Neural-network predictions for real and hypothetical materials:

As2In2S11Tl6 in P2_1/m, no. 11 by ML-r2SCAN => F_vib(50 K) 26.1 meV per atom